Estimates for ideal, clean interfaces

Crystal; Method; Remark; Work of separation [J/m²]
hexagonal TaSi2(10-11) on top of cubic GaN(110); estimated r²SCAN+rVV10; this method failed a lab check: work of separation; 2.31
cubic GaSb(100) on top of rhombohedral KPrS2(10-14); estimated r²SCAN+rVV10; -; 0.62
Fe2P-type Pd2Si(0001) on top of cubic V3Si(111); estimated r²SCAN+rVV10; -; 4.7
hexagonal VB2(10-11) on top of rhombohedral RbLuSe2(0001); estimated r²SCAN+rVV10; this method failed a lab check: work of separation; 0.44
hexagonal Zr(0001) on top of tetragonal CuAu(101); estimated r²SCAN+rVV10; -; 3.68
MAX-phase Zr2InN(0001) on top of cubic LuPd(110); estimated r²SCAN+rVV10; -; 3.02
body-centered cubic K(100) on top of tetragonal TiAlN2(001) [rock salt (100)]; estimated r²SCAN+rVV10; -; 0.39
orthorhombic PdSe2(001) on top of tetragonal Ba3TiS5(001); estimated r²SCAN+rVV10; -; 0.7
I41/a ZrGeO4(112) on I4/mmm CaO2(001); estimated r²SCAN+rVV10; -; 0.97
P63/mmc LiO(10-10) on Cmcm CaPtO3(010); estimated r²SCAN+rVV10; -; 2.24
Cu3Au-type NbIr3(111) on top of monoclinic NbTe2(20-1); estimated r²SCAN+rVV10; -; 1.89
tetragonal SrGa4(103) on top of γ-Ni(111); estimated r²SCAN+rVV10; -; 2.85
Fm-3m Al(110) on Pnnm RuSb2(110); estimated r²SCAN+rVV10; this method failed a lab check: work of separation; 1.47
I4/m Ti5Te4(100) on I4/mcm Nb5Ge3(101); estimated r²SCAN+rVV10; -; 1.65
hexagonal PtSn(10-10) on top of trigonal CaMg2N2(10-11); estimated r²SCAN+rVV10; this method failed a lab check: work of separation; 1.46
cubic YB6(110) on top of L12 ThRh3(110); estimated r²SCAN+rVV10; -; 5.37
cubic YbHg(110) on top of cubic TiNiSn(110); estimated r²SCAN+rVV10; this method failed a lab check: work of separation; 2.42
tetragonal Pt3Ge(211) on top of face-centered cubic Rh(111); estimated r²SCAN+rVV10; -; 3.77
cubic CoAl(110) on top of hexagonal MgB2(0001); estimated r²SCAN+rVV10; -; 4.5
tetragonal BaNb4O6(100) on top of tetragonal Mo2N(100); estimated r²SCAN+rVV10; -; 4.39
tetragonal Nb4N5(001) on top of full-Heusler Co2MnSn(100); estimated r²SCAN+rVV10; -; 3.59
monoclinic Nb2Se3(10-1) on top of full-Heusler Co2MnGe(110); estimated r²SCAN+rVV10; -; 1.39
Fm-3m NaBr(100) on I4/mmm Ba2PbO4(001); estimated r²SCAN+rVV10; -; 0.71
Y(0001)–orthorhombic perovskite-structured SrHfO3(001) interface; estimated r²SCAN+rVV10; this method failed a lab check: a work of adhesion's change between two substrates; 1.78
cubic Mo3Si(100) on top of cubic SrCl2(110); estimated r²SCAN+rVV10; this method failed a lab check: work of separation; 0.88
cubic SrTl(111) on top of zircon-type HfSiO4(100); estimated r²SCAN+rVV10; this method failed a lab check: work of separation; 0.97
inverse perovskite K3AuO(110) on top of rhombohedral RbNdS2(10-14); estimated r²SCAN+rVV10; -; 0.53
La(001)–C-terminated tungsten carbide-structured WC(0001) interface; estimated r²SCAN+rVV10; this method has passed no lab check, and failed one on pairs that react; 5.26
I4/mcm Nb5Si3(100) on Pna21 MgSiN2(010); estimated r²SCAN+rVV10; this method failed a lab check: work of separation; 2.51
orthorhombic NiGe(101) on top of hexagonal YSF(0001); estimated r²SCAN+rVV10; this method failed a lab check: work of separation; 0.54
body-centered cubic Na(100) on top of cubic Ti2C(100); estimated r²SCAN+rVV10; -; 0.86
cubic SrMg(100) on top of cubic Mg3NF3(100); estimated r²SCAN+rVV10; this method failed a lab check: work of separation; 1.15